Estimates for ideal, clean interfaces

Q: What does ML-predicted r2SCAN+rVV10 give for the KMgF3 (110)–Ir (001) interface (remark: this method failed a lab check: a work of adhesion's change between two substrates)?
A: The work of separation is 0.7 J/m².

Task: estimate the ML-predicted r2SCAN+rVV10 result for C2/m Ta2Te3(20-1) on P42/mnm MoO2(100).
Answer: work of separation 0.3 J/m²

Q: What does ML-predicted r2SCAN+rVV10 give for Pnnm InS(100) on I-42m Cu2CdSnS4(001)?
A: The work of separation is 0.3 J/m².

Q: What does ML-predicted r2SCAN+rVV10 give for VIr3 (100) on top of NaBr (100) (remark: this method failed a lab check: work of separation)?
A: The work of separation is 0.6 J/m².

Task: estimate the ML-predicted r2SCAN+rVV10 result for ScSb (100) on top of NbP (001).
Answer: work of separation 2.6 J/m²

Task: estimate the ML-predicted r2SCAN+rVV10 result for Ag2O3 (010) on top of MgB9N (10-11).
Answer: work of separation 6.7 J/m²

Q: What does ML-predicted r2SCAN+rVV10 give for ScAuSn (110) on top of BP (110)?
A: The work of separation is 1.9 J/m².

Task: estimate the ML-predicted r2SCAN+rVV10 result for PrPt2 (100) on top of BaZnF4 (010) (remark: this method failed a lab check: work of separation).
Answer: work of separation 0.9 J/m²

Task: estimate the ML-predicted r2SCAN+rVV10 result for FeNi (001) on top of Pb (111).
Answer: work of separation 2.3 J/m²

Task: estimate the ML-predicted r2SCAN+rVV10 result for Mo2N (101) on top of TaC (100).
Answer: work of separation 3.7 J/m²

Q: What does ML-predicted r2SCAN+rVV10 give for AgGaS2 (110) on top of CaNb2O4 (010)?
A: The work of separation is 1.1 J/m².

Task: estimate the ML-predicted r2SCAN+rVV10 result for W2B (101) on top of MgF2 (110) (remark: this method failed a lab check: work of separation).
Answer: work of separation 0.9 J/m²